Neural-network predictions for real and hypothetical materials (not first-principles results)

With ML-r²SCAN+rVV10, we obtain for amorphous Ta35C41Si20B4 at 2.848 g/cm³ (remark: a learned potential made the glass) a Young's modulus of 286 GPa.
Calculations on amorphous Ba0.44Si0.4Al0.16O1.15N0.22 with ML-r²SCAN+rVV10 (remark: a learned potential made the glass) yield a Young's modulus of 62 GPa.
With ML-r²SCAN+rVV10, we obtain for amorphous Si19Sb47P7Se27 (at.%) (remark: a learned potential made the glass) a Young's modulus of 28.7 GPa.
With ML-r²SCAN+rVV10, we obtain for amorphous Si88N12 (mass density 2.591 g cm⁻³) (remark: a learned potential made the glass) a Young's modulus of 137 GPa.
With ML-r²SCAN+rVV10, we obtain for amorphous Ge31Se36S33 (at.%) (remark: a learned potential made the glass) a Young's modulus of 16.1 GPa.
Calculations on amorphous Sn14Te19Se67 (at.%) with ML-r²SCAN+rVV10 (remark: a learned potential made the glass) yield a Young's modulus of 16.6 GPa.
Calculations on amorphous As49W13Te38 with ML-r²SCAN+rVV10 (remark: a learned potential made the glass) yield a Young's modulus of 26.9 GPa.
With ML-r²SCAN+rVV10, we obtain for amorphous ZnO–In2O3–Lu2O3 (88.9 mol% ZnO, 6.7 mol% In2O3, 4.4 mol% Lu2O3) (remark: a learned potential made the glass) a Young's modulus of 94 GPa.
With ML-r²SCAN+rVV10, we obtain for amorphous Al79Si11Ca10 oxide (remark: a learned potential made the glass) a Young's modulus of 129 GPa.
Calculations on amorphous Al0.38La0.34Hf0.28O0.66N0.66 with ML-r²SCAN+rVV10 (remark: a learned potential made the glass) yield a Young's modulus of 116 GPa.
With ML-r²SCAN+rVV10, we obtain for amorphous Sn45In39Ge16 oxide (remark: a learned potential made the glass) a Young's modulus of 111 GPa.
With ML-r2SCAN meta-GGA, we obtain for amorphous Au75B8C17 (at.%) (remark: a learned potential made the glass; the modulus is about 15% above a fully relaxed glass's) a Young's modulus of 62 GPa.
Calculations on amorphous Si0.42Ga0.3Al0.17B0.11O1.37N0.22 with ML-r²SCAN+rVV10 (remark: a learned potential made the glass) yield a Young's modulus of 93 GPa.
Calculations on amorphous Ni82Zr10Nb8 with ML-r2SCAN meta-GGA (remark: a learned potential made the glass; the modulus is about 15% above a fully relaxed glass's) yield a Young's modulus of 126 GPa.
Calculations on amorphous Si55Al37Ti8 oxide with ML-r²SCAN+rVV10 (remark: a learned potential made the glass) yield a Young's modulus of 83 GPa.
With ML-r²SCAN+rVV10, we obtain for amorphous In17Sb59Te16S8 (at.%) (remark: a learned potential made the glass) a Young's modulus of 32.0 GPa.
With ML-r²SCAN+rVV10, we obtain for amorphous As21Te61Se18 (at.%) (remark: a learned potential made the glass) a Young's modulus of 18.1 GPa.
Calculations on amorphous Ta2O5–Nb2O5–ZnO–Ga2O3 (48.2 mol% Ta2O5, 19.3 mol% Nb2O5, 24.6 mol% ZnO, 7.9 mol% Ga2O3) with ML-r²SCAN+rVV10 (remark: a learned potential made the glass) yield a Young's modulus of 85 GPa.
Calculations on amorphous SiO2–MgO–Y2O3 (50 mol% SiO2, 41.3 mol% MgO, 8.7 mol% Y2O3) with ML-r²SCAN+rVV10 (remark: a learned potential made the glass) yield a Young's modulus of 98 GPa.
With ML-r²SCAN+rVV10, we obtain for amorphous Ir29Si35C10H26 (at.%, mass density 2.007 g cm⁻³) (remark: a learned potential made the glass) a Young's modulus of 106 GPa.
With ML-r²SCAN+rVV10, we obtain for amorphous Ba58N42 (at.%, mass density 1.874 g cm⁻³) (remark: a learned potential made the glass) a Young's modulus of 25.5 GPa.
With ML-r²SCAN+rVV10, we obtain for amorphous B37In31Ga21Hf11 oxide (remark: a learned potential made the glass) a Young's modulus of 94 GPa.
With ML-r²SCAN+rVV10, we obtain for amorphous Y0.52Ca0.48O0.64N0.41 (remark: a learned potential made the glass) a Young's modulus of 80 GPa.
Calculations on amorphous Nb33Sb30Se23Te14 with ML-r²SCAN+rVV10 (remark: a learned potential made the glass) yield a Young's modulus of 51.1 GPa.